Properties predicted by machine learning for real and hypothetical materials:

Calculations on O substituting for P (O_P) in ZnP₂Cl (space group P2₁/c, No. 14) with an ML model of the study of a defect (r²SCAN+rVV10, against HSE06's band edges) (remark: further charges may be stable) yield a defect formation energy for a midgap Fermi level, minimized over the allowed atomic chemical potentials of 2.22 eV.